The numbers that follow are not calculations or measurements: all are machine-learned estimates of what the specified method would give. Some random noise has been added.

Evaluating the segregation energy (final minus initial energy as the dopant leaves the semiconductor interior for the best interface site) for N substituting for Si at the BaSi (relaxed from COD 2311051)/Si(001) interface (remark: an idealized interface) with ML-predicted r2SCAN gives about -2.67 eV.
ML-predicted HSE06 puts the pairing energy (isolated neutral defects minus neutral pair, positive if bound) for a single Br atom replacing O next to F on the O sublattice in Cu2O at 1.4 eV.
In ML-predicted r2SCAN, the relaxed separation work associated with Sr2TiO4(001) (K2NiF4 structure) coated with Rh(111), with 5.3e14 Mg atoms per square centimetre at the boundary (remark: not checked against measurements) is 1.3 J/m2.
The ML-predicted r2SCAN prediction for the solute segregation energy (energy with the dopant at its preferred interface site less that with it in the semiconductor) of the F interstitial at an interface site in the Ta2C/Si(001) stack (remark: an idealized interface) is -1.3 eV.
System: the GdSi/SiGe(110) interface with the vanadium interstitial (remark: an idealized interface); functional: ML-predicted r2SCAN; segregation energy (final minus initial energy as the dopant leaves the semiconductor interior for the best interface site): -3.8 eV.
ML-predicted r2SCAN predicts the minimum segregation energy (interface minus semiconductor interior, at the most favourable site) for amorphous Ho0.7Si0.3O1.41N0.16 on Ge(001) with a single Se atom replacing Ge at the interface (remark: an idealized interface; a learned potential made the glass) to be -1.2 eV.
Within ML-predicted r2SCAN+rVV10, the relaxed work of separation (cost per unit area of detaching the film, with the impurity on the more favourable face) for TiSi2(111) (C54 structure) covered first with 11.1 atoms of C per square nanometre and then with CoAl(110) (remark: this method has passed no lab check, and failed one on pairs that react) comes to 2.28 J/m2.
Note on the 1NN complex of Be occupying one Mg site with a single O vacancy in MgO: pairing energy (isolated neutral defects minus neutral pair, positive if bound) with ML-predicted HSE06 is 0.71 eV.
Applied to the Cr interstitial in the first coordination shell of Cl at a site normally held by As in AlAs (F-43m), ML-predicted HSE06 gives the binding energy (energy released when two neutral defects form a neutral pair) as 0.4 eV.
Going by ML-predicted r2SCAN, the work of adhesion (energy per area to part the interface into relaxed surfaces, leaving the impurity where the energy is lower) for the Ba(110)/Co2Si-type Ni2Si(100) boundary decorated with 7.7 atoms/nm² of S (remark: not checked against measurements) should be 0.5 J/m².
